Estimated by a model fitted to DFT

wurtzite GaN (P63mc), Hf on Ga's site next to interstitial Ga; ML-HSE06; pair binding energy at total charge +2 -0.09 eV